tetragonal Ta16Ir3RuAu2 intermetallic (space group I4/mcm)
functional: ML-DFT-r2SCAN
shear elastic modulus: 107 GPa

HfZrH3Pt4Rh9 (space group Fm-3)
functional: ML-DFT-r2SCAN
formation enthalpy: -0.43 eV/atom

Ba3MgSb2O9 (space group P63/mmc), N on O's site
functional: ML-DFT-HSE06
remark: further charges may be stable
(0/−) acceptor level above the valence band: 2.07 eV

Te2SeO7 (space group Pmn21), Mn on Te's site
functional: ML-DFT-HSE06
remark: further charges may be stable
(+/0) donor level above the valence band: 0.53 eV

cubic ZnSe(110) on a rhombohedral RbLuSe2(10-14) substrate
functional: ML-r2SCAN+rVV10 with HSE06 band edges
valence band lineup (film measured from the substrate): -0.35 eV

non-crystalline SiYLiOxNy (Si:Y:Li = 59:22:19, O:N = 77:23)
functional: ML-r2SCAN+rVV10
remark: a learned potential made the glass
density (d): 3.25 g cm⁻³

non-crystalline Ti0.48Sc0.37Si0.15O1.815
functional: ML-DFT-r2SCAN
remark: a learned potential made the glass
formation energy per atom (ΔE_f): -3.14 eV/atom

cubic Li3NbTe4 (lithium niobium telluride) (space group P-43m)
functional: ML-r2SCAN+rVV10
effective mass of holes: 1.12 m_0